Properties predicted by machine learning for known or invented materials (not simulated directly)

With ML-r2SCAN+rVV10, we obtain for Sm3IrS6 [Pna2_1] a valence-band hole effective mass of 1.79 m0.
Calculations on CsNa7Ge6Cl2O23 [P31m] with ML-r2SCAN yield a valence-band hole effective mass of 13.8 m0.